Surrogate-model predictions

At the estimated HSE06 level, P on C's site next to interstitial H in C [Fd-3m] shows a binding energy (positive if they attract) (Fermi level at the conduction band's bottom) of 1 eV.

According to surrogate HSE06, substitutional iron on the aluminum site adjacent to interstitial beryllium (Fe_Al–Be_i) in sapphire (Al2O3) has a binding energy (positive if they attract) (Fe_Al(0) + Be_i(+2) → Fe_Al–Be_i(+2)) of 0.16 eV.

At the ML-estimated HSE06 level, Ge on In's site next to Y on Ga's site in InGaZnO4 [P2/m] (an ordered alloy) shows a binding energy (positive if they attract) (between neutral defects) of 0.18 eV.

At the ML-estimated HSE06 level, interstitial Li next to interstitial O in alpha-quartz SiO2 [P3221] shows a binding energy (positive if they attract) (between neutral defects) of 4.97 eV.

According to ML-predicted HSE06, substitutional bromine on the carbon site adjacent to a carbon-on-silicon antisite defect (BrC–CSi) in 4H-SiC [P63mc, hexagonal] has a binding energy (positive if they attract) (Br_C(+1) + C_Si(0) → Br_C–C_Si(+1)) of 2.27 eV.

According to ML-estimated HSE06, As on In's site next to interstitial Cr in zinc-blende InP [F-43m] has a binding energy (positive if they attract) (between neutral defects) of 0.8 eV.

According to estimated HSE06, substitutional selenium on the nitrogen site adjacent to interstitial hydrogen (Se_N–H_i) in hexagonal GaN has a binding energy (positive if they attract) (Se_N(+1) + H_i(+1) → Se_N–H_i(+2)) of -0.51 eV.

According to ML-HSE06, substitutional gallium on the boron site adjacent to substitutional indium on the boron site (GaB–InB) in h-BN [P63/mmc, hexagonal] has a binding energy (positive if they attract) (Ga_B(0) + In_B(0) → Ga_B–In_B(0)) of -0.12 eV.

At the ML-predicted HSE06 level, Sc on Si's site next to interstitial O in diamond cubic Si [Fd-3m] shows a binding energy (positive if they attract) (Sc_Si(0) + O_i(0) → Sc_Si–O_i(0)) of 0.7 eV.

According to surrogate HSE06, substitutional arsenic on the germanium site adjacent to substitutional yttrium on the germanium site (AsGe–YGe) in quartz-type GeO2 has a binding energy (positive if they attract) (As_Ge(-1) + Y_Ge(-1) → As_Ge–Y_Ge(-2)) of 0.19 eV.

According to ML-predicted HSE06, substitutional lanthanum on the hafnium site adjacent to substitutional silicon on the oxygen site (LaHf–SiO) in monoclinic HfO2 has a binding energy (positive if they attract) (La_Hf(-1) + Si_O(-2) → La_Hf–Si_O(-3)) of -0.28 eV.

According to ML-HSE06, Nb on Mo's site next to Re on Mo's site in 2H-MoS2 [P63/mmc] has a binding energy (positive if they attract) (Nb_Mo(-1) + Re_Mo(+1) → Nb_Mo–Re_Mo(0)) of 0.35 eV.

According to ML-HSE06, substitutional arsenic on the germanium site adjacent to substitutional carbon on the silicon site (AsGe–CSi) in zinc-blende Si0.5Ge0.5 [F-43m, cubic] (ordered alloy structure) has a binding energy (positive if they attract) (Fermi level at mid-gap) of -0.33 eV.

According to ML-HSE06, substitutional sulfur on the oxygen site adjacent to substitutional yttrium on the lanthanum site (SO–YLa) in A-type La2O3 has a binding energy (positive if they attract) (S_O(+6) + Y_La(0) → S_O–Y_La(+6)) of 0.62 eV.

At the ML-estimated HSE06 level, substitutional tin on the aluminum site adjacent to an aluminum vacancy defect (SnAl–VAl) in wurtzite AlN [P63mc, hexagonal] shows a binding energy (positive if they attract) (Sn_Al(+1) + v_Al(-2) → Sn_Al–v_Al(-1)) of 1.41 eV.

At the ML-predicted HSE06 level, interstitial copper adjacent to a native oxygen interstitial (Cu_i–O_i) in Si2N2O [Cmc21, orthorhombic] shows a binding energy (positive if they attract) (Fermi level at the valence band's top) of -0.03 eV.

According to ML-predicted HSE06, substitutional tungsten on the indium site adjacent to substitutional tungsten on the indium site (WIn–WIn) in bixbyite In2O3 [Ia-3, cubic] has a binding energy (positive if they attract) (between neutral defects) of -0.97 eV.

At the ML-predicted HSE06 level, substitutional phosphorus on the oxygen site adjacent to interstitial hydrogen (P_O–H_i) in β-Ga2O3 [C2/m, monoclinic] shows a binding energy (positive if they attract) (Fermi level at mid-gap) of -0.04 eV.

According to ML-HSE06, substitutional lutetium on the zirconium site adjacent to substitutional tantalum on the hafnium site (LuZr–TaHf) in ordered Hf0.5Zr0.5O2 [Pc, monoclinic] (ordered alloy structure) has a binding energy (positive if they attract) (Lu_Zr(-1) + Ta_Hf(-4) → Lu_Zr–Ta_Hf(-5)) of -0.35 eV.

At the ML-HSE06 level, substitutional rhenium on the magnesium site adjacent to an oxygen vacancy defect (ReMg–VO) in B1 MgO shows a binding energy (positive if they attract) (Re_Mg(0) + v_O(0) → Re_Mg–v_O(0)) of 0.87 eV.

According to estimated HSE06, substitutional tellurium on the oxygen site adjacent to a native oxygen interstitial (Te_O–O_i) in m-ZrO2 has a binding energy (positive if they attract) (between neutral defects) of 1.55 eV.

At the ML-HSE06 level, substitutional nitrogen on the arsenic site adjacent to substitutional phosphorus on the arsenic site (NAs–PAs) in zinc-blende GaAs shows a binding energy (positive if they attract) (Fermi level at mid-gap) of -0.02 eV.